# Properties predicted by machine learning (not simulated directly)

crystal	symmetry	system	functional	remark	result
amorphous Sb25Ge15Te60	-	-	ML-r²SCAN with HSE06's shift	a learned potential made the glass; this method failed a lab check	predicted Tauc bandgap Eg 0.58 eV
BaSn2As2	P42mc	arsenic vacancy defect	ML-r²SCAN+rVV10 with HSE06 band edges	further charges may be stable	(+1/0) donor level above the valence band 0.22 eV
Ba6Y3ZnRh2	R3m	(01-12) surface	ML-RPBE	-	energy of oxygen adsorption with the revised Perdew–Burke–Ernzerhof (RPBE) functional -2.57 eV
Mg6BiPaN2	Fm-3m	-	ML-r²SCAN+rVV10	-	E_f -0.60 eV per atom
Mg2P3Pd9C	P3221	-	ML-r²SCAN	-	shear modulus μ 36.7 GPa
Ca4Hf3SnAs4P3	P-3	-	ML-GGA-PBEsol	-	predicted energy gap 0.00 eV
NbNi4P2	P42/mnm	-	ML-r²SCAN, quasi-harmonic to first order	-	direction-averaged linear expansion coefficient αL(300 K) computed with the r2SCAN functional 10.2 ppm/K
CdBeS2	C2	-	ML-G0W0 with spin-orbit coupling	-	predicted energy gap 3.94 eV
NbMoTcS6	P63/m	(0001)-oriented surface	ML-r²SCAN+rVV10	-	ionization energy 5.92 eV
Mn3Al13Fe6Ge3	Imm2	(010) surface	ML-r²SCAN	-	electron work function 4.47 eV
Bi(IO3)3	P21/c	(10-4)-oriented surface, from the bulk band edges	ML-r²SCAN	-	ionization energy 6.95 eV
BaAl4O7	P63/m	-	ML-HSE06 with spin-orbit coupling where it matters, over all directions	-	electron effective mass m* 0.46 m_e